{"compound": "glassy WO3-HfO2-La2O3 (molar ratio 57.6:37.7:4.7)", "method": "ML-r²SCAN", "remark": "a learned potential made the glass", "low-frequency dielectric constant": 12.4}
{"compound": "amorphous In56Ni35As9 oxide", "method": "ML-r²SCAN", "remark": "a learned potential made the glass", "low-frequency dielectric constant": 14.8}
{"compound": "amorphous Ti37Mn25Ta22Al16 oxide", "method": "ML-r²SCAN", "remark": "a learned potential made the glass", "low-frequency dielectric constant": 18.0}
{"compound": "glassy SnO2-MgO-Ga2O3 (molar ratio 61.7:31.9:6.4)", "method": "ML-r²SCAN", "remark": "a learned potential made the glass", "low-frequency dielectric constant": 13.4}
{"compound": "glassy HfO2-ZrO2-SiO2 (molar ratio 70:17:13)", "method": "ML-r²SCAN", "remark": "a learned potential made the glass", "low-frequency dielectric constant": 17.4}
{"compound": "amorphous Si42Y38W20 oxide", "method": "ML-r²SCAN", "remark": "a learned potential made the glass", "low-frequency dielectric constant": 10.0}
{"compound": "glassy HfO2-La2O3-Al2O3 (molar ratio 57.1:22.9:20)", "method": "ML-r²SCAN", "remark": "a learned potential made the glass", "low-frequency dielectric constant": 18.4}
{"compound": "amorphous In72Al15Zn10Ga3 oxide", "method": "ML-r²SCAN", "remark": "a learned potential made the glass", "low-frequency dielectric constant": 14.8}
{"compound": "glassy Al2O3-HfO2-Y2O3-Nb2O5 (molar ratio 29.4:41.3:17.5:11.9)", "method": "ML-r²SCAN", "remark": "a learned potential made the glass", "low-frequency dielectric constant": 16.3}
{"compound": "glassy Sn0.48B0.33Al0.19O0.8N0.63", "method": "ML-r²SCAN", "remark": "a learned potential made the glass", "low-frequency dielectric constant": 15.1}
{"compound": "glassy Se45Sb28Ge24As3", "method": "ML-r²SCAN", "remark": "a learned potential made the glass", "low-frequency dielectric constant": 23.3}
{"compound": "glassy Al2O3-SiO2-TiO2 (molar ratio 36.1:36.7:27.2)", "method": "ML-r²SCAN", "remark": "a learned potential made the glass", "low-frequency dielectric constant": 8.8}
{"compound": "amorphous Hf65Te23Zr12 oxide", "method": "ML-r²SCAN", "remark": "a learned potential made the glass", "low-frequency dielectric constant": 18.6}
{"compound": "amorphous Ta70Nb17Na13 oxide", "method": "ML-r²SCAN", "remark": "a learned potential made the glass", "low-frequency dielectric constant": 19.0}
{"compound": "glassy Ta2O5-WO3 (molar ratio 46:54)", "method": "ML-r²SCAN", "remark": "a learned potential made the glass", "low-frequency dielectric constant": 16.0}
{"compound": "amorphous Ti18Se52S30", "method": "ML-r²SCAN", "remark": "a learned potential made the glass", "low-frequency dielectric constant": 12.4}
{"compound": "glassy ZnO-Ga2O3-GeO2 (molar ratio 44.6:20.5:34.9)", "method": "ML-r²SCAN", "remark": "a learned potential made the glass", "low-frequency dielectric constant": 10.9}
{"compound": "amorphous Si48Mo31Bi21 oxide", "method": "ML-r²SCAN", "remark": "a learned potential made the glass", "low-frequency dielectric constant": 9.2}
{"compound": "glassy Al0.56Ba0.44O0.63N0.44", "method": "ML-r²SCAN", "remark": "a learned potential made the glass", "low-frequency dielectric constant": 14.0}
{"compound": "glassy TeO2-B2O3 (molar ratio 92.5:7.5)", "method": "ML-r²SCAN", "remark": "a learned potential made the glass", "low-frequency dielectric constant": 21.4}
{"compound": "glassy S39Si37Ge24", "method": "ML-r²SCAN", "remark": "a learned potential made the glass", "low-frequency dielectric constant": 10.8}
{"compound": "glassy AlO1.39N0.07", "method": "ML-r²SCAN", "remark": "a learned potential made the glass", "low-frequency dielectric constant": 8.6}
{"compound": "amorphous Pb68Si32 oxide", "method": "ML-r²SCAN", "remark": "a learned potential made the glass", "low-frequency dielectric constant": 15.9}
{"compound": "amorphous Nb58Si33O9 at 2.838 g/cm³", "method": "ML-r²SCAN", "remark": "a learned potential made the glass", "low-frequency dielectric constant": 17.6}